## monoclinic Cd2 Ge3 O8 (space group C2/m, no. 12), (110) surface, from the bulk band edges
ML-r2SCAN results
ionization potential: 7.36 eV

## Ba3CdO4 (space group P1), (101) surface, from the bulk band edges
ML-r2SCAN results
ionization potential: 3.42 eV

## Ba6Co25S27 (space group P-1), (010) surface, from the bulk band edges
ML-r2SCAN results
ionization potential: 4.15 eV

## monoclinic Ir1 Si1 Te1 (space group P2_1/c, no. 14), (001) surface, from the bulk band edges
ML-r2SCAN results
ionization potential: 5.28 eV

## Mg15TaSi16O48 (space group Cm), (201) surface, from the bulk band edges
ML-r2SCAN results
ionization potential: 3.42 eV

## SnSe (space group Pnma), (101) surface, from the bulk band edges
ML-HSE06 results
ionization potential: 4.85 eV

## Ni2AuF6 (space group P21/c), (100) surface, from the bulk band edges
ML-HSE06 results
ionization potential: 8.46 eV

## monoclinic Cd1 Cl4 Na1 Rb1 (space group P2_1/m, no. 11), (10-1) surface, from the bulk band edges
ML-r2SCAN+rVV10 results
ionization potential: 6.90 eV

## orthorhombic Ca2 Hf1 S5 Zn1 (space group Cmc2_1, no. 36), (100) surface, from the bulk band edges
ML-r2SCAN results
ionization potential: 5.55 eV

## monoclinic Ca7 N9 Nb1 Si2 (space group P2_1/m, no. 11), (111) surface, from the bulk band edges
ML-r2SCAN results
ionization potential: 3.05 eV

## monoclinic K1 Na1 S2 Zn1 (space group C2/c, no. 15), (100) surface, from the bulk band edges
ML-r2SCAN results
ionization potential: 4.12 eV

## BaGe2Se5 (space group Fd-3m), (111) surface, from the bulk band edges
ML-r2SCAN+rVV10 results
ionization potential: 5.47 eV

## orthorhombic ordered Y4Hf2.25Zr0.75O12 (space group I222, no. 23), (101) surface, from the bulk band edges
ML-r2SCAN results
ionization potential: 6.47 eV

## Te2MgAs2 (space group Cmc21), (130) surface, from the bulk band edges
ML-HSE06 results
ionization potential: 5.29 eV

## SrSn2B2O8 (space group Pnma), (001) surface, from the bulk band edges
ML-HSE06 results
ionization potential: 8.14 eV

## monoclinic B2 Co1 Cu2 O6 (space group P2_1/c, no. 14), (111) surface, from the bulk band edges
ML-r2SCAN+U results
ionization potential: 6.08 eV

## AgAlNiF6 (space group C2/c), (001) surface, from the bulk band edges
ML-r2SCAN+U results
ionization potential: 5.88 eV

## Zn2P2O7 (space group P-1), (10-1) surface, from the bulk band edges
ML-r2SCAN results
ionization potential: 8.03 eV

## tetragonal ordered Mg0.8Zn0.2S (space group I-4, no. 82), (110) surface, from the bulk band edges
ML-r2SCAN results
ionization potential: 6.73 eV

## trigonal Cs1 K1 O3 Se1 (space group P-3m1, no. 164), (01-12) surface, from the bulk band edges
ML-HSE06 results
ionization potential: 5.92 eV

## monoclinic Bi1 Cl1 O2 Sr1 (space group P2_1/m, no. 11), (10-1) surface, from the bulk band edges
ML-r2SCAN results
ionization potential: 5.60 eV

## monoclinic In2 Nb1 O5 (space group P2_1/c, no. 14), (10-2) surface, from the bulk band edges
ML-r2SCAN results
ionization potential: 5.91 eV

## hexagonal Au7 Co3 F34 Ni2 (space group P6_322, no. 182), (21-31) surface, from the bulk band edges
ML-HSE06 results
ionization potential: 10.31 eV

## triclinic C12H28N4O2P2 (space group P-1, no. 2), (100) surface, from the bulk band edges
ML-HSE06 results
ionization potential: 5.27 eV

## orthorhombic Hf1 Mg2 O4 (space group Pnma, no. 62), (010) surface, from the bulk band edges
ML-HSE06 results
ionization potential: 7.28 eV

## monoclinic Ba1 O5 Pt2 (space group C2/c, no. 15), (100) surface, from the bulk band edges
ML-HSE06 results
ionization potential: 4.31 eV

## cubic K2 Sb1 Te3 Tl1 (space group P2_13, no. 198), (100) surface, from the bulk band edges
ML-r2SCAN+rVV10 results
ionization potential: 4.47 eV

## monoclinic SrCaSiO4 (calcium strontium orthosilicate) (space group P2_1/m, no. 11), (010) surface, from the bulk band edges
ML-HSE06 results
ionization potential: 7.61 eV

## tetragonal Ag1 Al1 Mn1 O4 (space group I-4m2, no. 119), (100) surface, from the bulk band edges
ML-HSE06 results
ionization potential: 6.47 eV

## tetragonal Ag1 As2 Sc3 Te2 (space group P-4m2, no. 115), (001) surface, from the bulk band edges
ML-r2SCAN+rVV10 results
ionization potential: 4.85 eV

## zircon-type holmium orthovanadate, (110) surface, from the bulk band edges
ML-HSE06 results
remark: 4f levels left out
ionization potential: 9.04 eV

## tetragonal Ba1 O6 Pb1 Ti2 (space group P4mm, no. 99), (100) surface, from the bulk band edges
ML-HSE06 results
ionization potential: 5.67 eV